Q: What does ML-r2SCAN+rVV10 with HSE06 band edges give for ML Sb2Te3 in contact with TaC(100) (remark: this method failed a lab check)?
A: The E_c − E_F at the interface is -0.39 eV.